Estimates, from a fitted model

For protactinium pentafluoride: ML-estimated formation enthalpy ≈ -3.88 eV/atom